Surrogate-model predictions

1. bixbyite In2O3, phosphorus hopping between interstitial positions, q=-1: ML-estimated HSE migration barrier 1.64 eV
2. A-La2O3, defect pair of a rhenium-for-lanthanum substitution and a silicon-for-lanthanum substitution: ML-predicted HSE binding energy (positive if they attract) (Re_La(-2) + Si_La(-1) → Re_La–Si_La(-3)) 0.71 eV
3. 2H-WSe2 [P6_3/mmc], defect pair of a carbon-for-selenium substitution and an oxygen interstitial defect: surrogate HSE binding energy (positive if they attract) (C_Se(0) + O_i(0) → C_Se–O_i(0)) 1.07 eV
4. monoclinic ZrO2, iron hopping between interstitial positions, q=+2: surrogate r²SCAN migration barrier 3.29 eV
5. garnet Y3Al5O12, migration of the Cl_{O}–V_{O} pair, q=+1: ML-predicted r²SCAN migration barrier 3.59 eV
6. zinc-blende SiGe [F-43m], defect pair of an antimony-for-silicon substitution and a nickel interstitial defect, ordered alloy structure: ML-predicted HSE binding energy (positive if they attract) (Fermi level at mid-gap) 0 eV
7. rhombohedral LaAlO3 [R-3c], defect pair of a carbon-for-aluminum substitution and a hydrogen interstitial defect: ML-HSE binding energy (positive if they attract) (C_Al(-1) + H_i(-1) → C_Al–H_i(-2)) 2.13 eV
8. h-BN, defect pair of a magnesium-for-boron substitution and a potassium interstitial defect: surrogate HSE binding energy (positive if they attract) (Mg_B(-1) + K_i(+1) → Mg_B–K_i(0)) 2.09 eV
9. α-CaF2, defect pair of a selenium-for-fluorine substitution and a tellurium-for-fluorine substitution: ML-predicted HSE (remark: shallow levels aren't counted) transition level above valence band (-1/-2) 5.34 eV
10. 3C-SiC [F-43m], defect pair of a beryllium-for-silicon substitution and a germanium-for-silicon substitution: ML-estimated HSE (remark: shallow levels aren't counted) transition level above valence band (0/-1) 0.42 eV
11. zircon-type ZrSiO4, tantalum hopping between interstitial positions, q=+3: surrogate r²SCAN migration barrier 0.56 eV
12. B1 MgO, defect pair of a nitrogen-for-oxygen substitution and a chlorine interstitial defect: ML-predicted HSE binding energy (positive if they attract) (N_O(-1) + Cl_i(+1) → N_O–Cl_i(0)) 1.71 eV
13. wurtzite GaN, defect pair of a carbon-for-nitrogen substitution and an yttrium-for-gallium substitution: estimated HSE binding energy (positive if they attract) (C_N(0) + Y_Ga(0) → C_N–Y_Ga(0)) 0.18 eV
14. antiferrodistortive SrTiO3, defect pair of a beryllium interstitial defect and a lithium interstitial defect: ML-HSE binding energy (positive if they attract) (Fermi level at the host's own trapped hole's level) -0.03 eV
15. quartz (SiO2) [P3_221], defect pair of an aluminum-for-silicon substitution and a hydrogen interstitial defect: ML-HSE binding energy (positive if they attract) (Al_Si(-1) + H_i(-1) → Al_Si–H_i(-2)) -0.9 eV
16. monoclinic HfO2 [P2_1/c], defect pair of a calcium-for-hafnium substitution and a silicon-for-oxygen substitution: ML-HSE (remark: shallow levels aren't counted) transition level above valence band (+2/0) 3.16 eV
17. Y2O3 [Ia-3], B migration by the interstitial mechanism, bixbyite, charge +1: surrogate r²SCAN migration barrier 1.5 eV
18. zincite (ZnO), defect pair of a gallium-for-zinc substitution and a zinc interstitial: ML-HSE binding energy (positive if they attract) (Fermi level at the valence band's top) -1.06 eV
19. diamond cubic Si [Fd-3m], interstitial H next to interstitial Li: estimated HSE binding energy (positive if they attract) (between neutral defects) 1.59 eV
20. zinc-blende ZnSe, bromine hopping between interstitial positions, q=+1: surrogate HSE migration barrier 0.75 eV
21. zinc-blende AlAs [F-43m], defect pair of a silicon-for-aluminum substitution and a tin-for-aluminum substitution: surrogate HSE (remark: shallow levels aren't counted) transition level above valence band (+1/0) 2.03 eV
22. anatase TiO2 [I4_1/amd], defect pair of a niobium-for-titanium substitution and a strontium-for-titanium substitution: ML-HSE binding energy (positive if they attract) (Fermi level at the conduction band's bottom) 0.14 eV
23. 2H-AlN, defect pair of a chlorine-for-nitrogen substitution and a tantalum-for-aluminum substitution: ML-estimated HSE binding energy (positive if they attract) (Cl_N(+2) + Ta_Al(0) → Cl_N–Ta_Al(+2)) 0.75 eV
24. ZnTe [F-43m], defect pair of an arsenic-for-tellurium substitution and a boron-for-zinc substitution: ML-HSE binding energy (positive if they attract) (between neutral defects) 2.77 eV
25. GeO2 [P42/mnm], Mn migration by the interstitial mechanism, rutile, charge +2: surrogate r²SCAN migration barrier 0.44 eV
26. cuprite Cu2O, defect pair of a carbon-for-copper substitution and an iron-for-copper substitution: surrogate HSE binding energy (positive if they attract) (C_Cu(0) + Fe_Cu(0) → C_Cu–Fe_Cu(0)) 0.69 eV
27. InGaZnO4 [P2/m], defect pair of a niobium-for-zinc substitution and a fluorine interstitial defect, ordered alloy structure: surrogate HSE (remark: shallow levels aren't counted) transition level above valence band (+2/+1) 2.42 eV
28. zinc-blende BAs, defect pair of a silver-for-boron substitution and a tellurium-for-arsenic substitution: ML-estimated HSE (remark: shallow levels aren't counted) transition level above valence band (+1/0) 0.3 eV
29. zinc-blende InP, defect pair of a sodium-for-indium substitution and a tungsten-for-indium substitution: ML-predicted HSE (remark: shallow levels aren't counted) transition level below conduction band (+1/0) 0.43 eV
30. ordered zinc-blende InGaAs2, molybdenum hopping between interstitial positions, q=+1: ML-estimated HSE migration barrier 0.76 eV
31. zinc-blende ZnS [F-43m], defect pair of an oxygen-for-sulfur substitution and a copper interstitial defect: surrogate HSE (remark: shallow levels aren't counted) transition level below conduction band (+2/+1) 3.04 eV
32. cubic Sc2O3 [Ia-3], In on Sc's site next to interstitial H: ML-predicted HSE binding energy (positive if they attract) (In_Sc(0) + H_i(-1) → In_Sc–H_i(-1)) 0.11 eV